Neural-network predictions for known or invented materials (not simulated directly):

With ML-HSE06 + SOC, we obtain for Al0.6875Ga0.3125P0.8125Sb0.1875/ZnS0.6875Se0.3125 on ZnSe(001) an estimated band gap of Al0.6875Ga0.3125P0.8125Sb0.1875 of 1.62 eV.